Task: estimate the ML-r2SCAN meta-GGA result for Ba8Ga7P2Pd18 (R-3m).
Answer: abs. cross section per particle volume (small sphere in water, 400–700 nm) 20.3 μm²/μm³

Task: estimate the ML-r2SCAN+U+rVV10 result for Tl2MnI4Cl (P4/mmm).
Answer: abs. cross section per particle volume (small sphere in water, 400–700 nm) 3.97 μm²/μm³